# Predictions of a model fitted to DFT for known or invented materials

At the ML-r²SCAN level, Pd2Ca2Ba (C2/m, No. 12) shows an ε_2^inter(1.5 eV) of 14.8.